Neural-network predictions for possibly hypothetical materials

## Sr3NiCu2 [Cmcm, No. 63]
ML-r²SCAN results
ω_p: 2.7 eV

## Ni7PdS16 [R-3, No. 148]
ML-r²SCAN results
formation energy: -0.4 eV per atom

## GeTeO3·5H2O [P1, No. 1]
ML-HSE results
predicted electronic band gap: 5.6 eV

## NbCr2C2P [P6_3/mmc, No. 194]
ML-r²SCAN results
predicted electronic band gap: 0.0 eV

## AgPd5Sb [P4/mmm]
ML-r²SCAN results
predicted electronic band gap: 0.0 eV

## Hf2Zn2InAsN4 [R3, No. 146]
ML-HSE results
formation energy: -0.8 eV per atom

## NaCeF4 [Pnma, No. 62]
ML-r2SCAN+U and HSE06 results
static ε_r: 10

## Ag2LaBSe4 [I-4], at 300 K
ML-r²SCAN results
monoisotopic lattice thermal conductivity: 0.4 W/m·K

## a-Si-La-O-N (cation ratio Si:La = 93:7, N/(N+O) = 0.5)
ML-r²SCAN results
remark: a learned potential made the glass
DC dielectric constant: 8

## amorphous Si80Al20 oxynitride with 21% N
ML-r²SCAN results
remark: a learned potential made the glass
predicted energy gap including band tails: 4.0 eV

## ZrFe5Al2 [I4/mmm]
ML-PBEsol + spin-orbit coupling results
electron-phonon resistivity at 300 K: 43 uOhm cm

## In0.25Al0.75N/Al0.5625Ga0.4375N on Al0.1875Ga0.8125N(10−10)
ML-HSE06 + spin-orbit coupling results
remark: this method failed a lab check
conduction band offset ΔE_c (positive if lower in In0.25Al0.75N): 0.6 eV